crystal  symmetry  system  theory  remark  result
In0.25Al0.125Ga0.625As/GaAsP (P fraction 0.125) on a (110) GaAs substrate  -  -  ML-HSE06 + spin-orbit coupling  this method failed a lab check  conduction band offset E_c(second layer) − E_c(first layer) 0.09 eV
V3Si/O-terminated diamond(110) contact  -  -  ML-DFT (r2SCAN)  -  interfacial energy per unit area (γ_int) -3.21 J/m²
EuSi2 on Si(111), with segregated Ba  -  -  ML-r²SCAN with HSE06 band edges  this method failed a lab check  electron Schottky barrier 0.57 eV
F2 Fe1 Mg1 S2 Zn2  #2  -  ML-DFT (r2SCAN)  -  bulk modulus B 70 GPa
Im-3m Mo(110) on Cmcm KCuO2(110)  -  -  ML-r²SCAN+rVV10  this method failed a lab check  interface separation energy 3.83 J/m²
hexaindium heptasulfide  #11  N(S), in the growth that favours it most  ML-r²SCAN with HSE06 band edges  further charges may be stable  ΔH_f (E_F = E_VBM + E_g/2) 2.19 eV
Pt1 Rh2 Sb1  #123  -  ML-DFT (r2SCAN)  -  shear modulus 81 GPa
Ba4 Mo3 S7(111)  #225  from the bulk band edges  ML-r²SCAN+rVV10  -  valence band maximum below the vacuum level 3.09 eV